Estimated by a model fitted to DFT

Compound; Theory; Work of separation [J/m²]
hexagonal Al5C3N (0001) on top of cubic CsF (100); ML-r²SCAN+rVV10; 0.6